Y2SnTe4 (C2/m), at 300 K by ML-r²SCAN+rVV10 -> tunnelling contribution as a percentage of thermal conductivity 11.8
Ca<sub>6</sub>Cu<sub>22</sub>Cd (Fm-3m, no. 225) by ML-r²SCAN -> interband imaginary permittivity ε″ at 1.5 eV 11.0
AuZn<sub>2</sub>GaTe<sub>4</sub> (I-42m, no. 121), at T = 300 K by ML-r²SCAN+rVV10 -> tunnelling contribution as a percentage of thermal conductivity 4.5
Cr14WCo (Cmmm) by ML-r²SCAN -> DOS at the Fermi level (SOC included) 0.249 per eV per atom